Machine-learned estimates follow: all values approximate what the named method would give, and none is a calculation or measurement. Some random noise has been added.

Result for a vacancy–As defect pair (V_{O}–As_{Sn}) in rutile tin(IV) oxide, estimated HSE06 level, binding energy (positive if they attract) (between neutral defects): about 0.6 eV.
The entry for a monovacancy with three Zn substituted in its first shell in elemental silicon-I with a single Zr interstitial attached records the estimated HSE06 sequential binding energy (energy with which the preformed neutral cluster holds one further neutral interstitial) as about 2.45 eV.
Within the estimated r2SCAN approximation, the solute segregation energy (energy with the dopant at its preferred interface site less that with it in the semiconductor) for the NiGe/Ge(100) interface with Si on the Ge sublattice (remark: an idealized interface) takes the value -0.4 eV.
When a single In atom replacing Si at the boundary between Si(111) and a film of VN (remark: an idealized interface) is treated with estimated r2SCAN, the segregation energy (best interface site versus semiconductor bulk, negative values favour pile-up) is -0.7 eV.
If estimated HSE06 is used for a bismuth substitutional on oxygen complexed with an interstitial palladium atom in anatase TiO2 (I4_1/amd), the resulting complex binding energy for neutral defects (positive means attraction) is 2.8 eV.
In this work, the association energy for neutral defects (energy released on pairing) for substitutional bismuth on the gallium site neighboring substitutional phosphorus on the oxygen site in monoclinic gallia at the estimated HSE06 level is 2.3 eV.
If you need the binding energy of the complex for neutral pair from neutral constituents (energy released on pairing) for an iron substitutional on zirconium next to nitrogen at an interstitial site in monoclinic O2Zr (P21/c, No. 14), estimated HSE06 gives 2.21 eV.
The relaxed work of separation (cost per unit area of detaching the film, with the impurity on the more favourable face) obtained with estimated r2SCAN for Cr(110) on Zr-ended 211 MAX-structured Zr2SnC(0001) with S at a dose of 9.2e14 cm^-2 where the two meet (remark: not checked against measurements) is 2.6 J m⁻².
For the vacancy-dopant cluster C2PV in Ge (remark: all defects neutral), the overall binding energy at the estimated HSE06 level of theory is 1.6 eV.
Entry for Mo_i–Ca_Ge in Ge: estimated HSE06 binding energy Eb (energy cost of separating the pair) for neutral defects = about 2.3 eV.
Q: What is the estimated r2SCAN+rVV10 relaxed work of separation (cost per unit area of detaching the film, with the impurity on the more favourable face) for an interface holding B at a coverage of 1.07 ML between Ti(0001) and bismite-structured Bi2O3(-101) (remark: this method failed a lab check: a work of adhesion's change between two substrates)? A: 2.69 J m⁻².
Based on estimated r2SCAN, the relaxed interfacial work of separation for Ni(001) on rock salt-structured MgO(001) with 11.4 atoms/nm² of Cr between them (remark: not checked against measurements) is estimated at about 1.04 J m⁻².
For Fe on B's site next to W on B's site in h-BN (P63/mmc), the pair binding energy (energy cost of separating the pair) for neutral pair from neutral constituents expected from estimated HSE06 is 1.81 eV.
If you need the interface segregation energy (lowest-energy interface site minus semiconductor bulk site) for the GdSi/SiGe(100) heterointerface hosting an extra F atom between lattice sites (remark: an idealized interface), estimated r2SCAN gives about -3.1 eV.
Checked the estimated HSE06 E_bind for neutral pair from neutral constituents (isolated defects minus complex) for a Zr–Hf defect pair (Zr_Ge–Hf_Ge) in zinc-blende SiGe (F-43m, long-range-ordered alloy) and got 0.9 eV.
For the segregation energy of an interface between W and Si(110) containing the Sb_Si substitutional defect (remark: an idealized interface), estimated r2SCAN yields -0.6 eV.
The E_bind for neutral pair from neutral constituents (positive = bound) obtained with estimated HSE06 for a platinum interstitial defect complexed with a platinum interstitial defect in alpha-aluminum(III) oxide is 2.69 eV.
